Estimated by a model fitted to DFT

Q: What does surrogate DFT-HSE06 give for nitrogen substituting for carbon next to sulfur substituting for silicon in 3C-SiC [No. 216]?
A: The association energy for E$_F$ = E$_v$ + E$_g$/2 (positive means attraction) is -0.42 eV.

Q: What does ML-DFT-HSE06 give for hafnium-vacancy-assisted migration of hafnium-site boron in polar orthorhombic HfO$_2$ [No. 29] (q = -5)?
A: The migration barrier is 2.18 eV.